Compound  Space group  Method  Plasmonic quality −ε1/ε2 at 633 nm
RhAu6Sn  Amm2  ML-DFT (r2SCAN)  0.56
Ba5MgSc2Cu8Ni8  Fmm2  ML-DFT (r2SCAN)  0.20
Cs3KCu9H8Ru3  P-3  ML-DFT (r2SCAN)  0.07
In17Ti18Rh36  C2/m  ML-DFT (r2SCAN)  0.00
Ba3In4  P-43m  ML-DFT (r2SCAN)  0.18
Pt6CuIn  Pbcm  ML-DFT (r2SCAN)  0.56
SrPd2AgAl  I-4m2  ML-DFT (r2SCAN)  0.92
FeCo6Pt3  C2/m  ML-DFT (r2SCAN)  0.36
ZrAl4Au  Pmmm  ML-DFT (r2SCAN)  0.02
IrPd5Zn6  Cmmm  ML-DFT (r2SCAN)  0.33
V12GaSn3  Pmmm  ML-DFT (r2SCAN)  0.00
Mn2NiPd3Au10  C2/m  ML-DFT (r2SCAN)  0.35
SrAu10In2  Fmmm  ML-DFT (r2SCAN)  1.13
HfP2Pt3Se4  I4/mmm  ML-r2SCAN+rVV10  0.05
MgAu10Ga2  Fmmm  ML-DFT (r2SCAN)  1.42
Ti4InNi5Pd4  I4/m  ML-DFT (r2SCAN)  0.00